Crystal  Space group  Case  Theory  E_vac − E_F [eV]
CaYCuZn  P4mm  (101) surface  ML-DFT (r2SCAN)  3.0
(001) Cu2IrSn2 surface  I4/mmm, #139  -  ML-DFT (r2SCAN)  4.3
(001) Sn2Au4K surface  I-4c2, #120  -  ML-DFT (r2SCAN)  3.4
(103) Zn4Fe2Lu surface  I4/mmm, #139  -  ML-r2SCAN+rVV10  4.0